Estimated by a model fitted to DFT

Task: estimate the ML-predicted r2SCAN+rVV10 result for Nd(0001) [P6₃/mmc] on top of YbIn(111) [Pm3̄m].
Answer: work per unit area to separate the interface into two free surfaces 1.86 J m-2

Q: What does ML-predicted r2SCAN+rVV10 give for In(101) on IrO2(101) (rutile structure) (remark: this method has passed no lab check, and failed one on pairs that react)?
A: The reversible work per unit area to separate the interface into two free surfaces is 2.32 J m-2.

Q: What does ML-predicted r2SCAN+rVV10 give for Ti₂GaN(0001) [P6₃/mmc] on top of Ag₂F(101̄0) [P3̄m1]?
A: The work per unit area to separate the interface into two free surfaces is 4.22 J m-2.

Task: estimate the ML-predicted r2SCAN+rVV10 result for SiGe(110) [F4̄3m] on top of Au₂O₃(010) [Fdd2].
Answer: work per unit area to separate the interface into two free surfaces 3.91 J m-2

Task: estimate the ML-predicted r2SCAN+rVV10 result for Ti₆O(101̄0) [P3̄1c] on top of Mo₅Si₃(100) [I4/mcm].
Answer: work per unit area to separate the interface into two free surfaces 5.21 J m-2

Q: What does ML-predicted r2SCAN+rVV10 give for Ag₅SbS₄(010) [Cmc2₁] on top of SrMg₂As₂(0001) [P3̄m1]?
A: The work per unit area to separate the interface into two free surfaces is 0.53 J m-2.

Q: What does ML-predicted r2SCAN+rVV10 give for SrSn(111) [Cmcm] on top of TaNi₃(001) [Pmmn]?
A: The work per unit area to separate the interface into two free surfaces is 2.42 J m-2.

Task: estimate the ML-predicted r2SCAN+rVV10 result for R-3m Ba2PCl(01-12) on R-3m NaYS2(0001).
Answer: work per unit area to separate the interface into two free surfaces 0.95 J m-2